Surrogate-model predictions for known or invented materials (not first-principles results).

## AuNa5S3 (C2/c)
ML-r2SCAN shifted to the HSE06 gap results
constringence: 13.3

## MoBa2O5(010) surface (P1)
ML-r2SCAN results
mean tensile surface stress (τ11 + τ22)/2: 0.31 N/m

## P3121 GeO2(10-11) on P-4m2 HgCdTe2(001) [zincblende (100)]
ML-r2SCAN+rVV10 with HSE06 band edges results
ΔEc (GeO2 relative to HgCdTe2): 1.53 eV

## C11H12Cl6 (P-1)
ML-r2SCAN+rVV10 results
predicted smallest valence-to-conduction band separation at the same k-point: 4.21 eV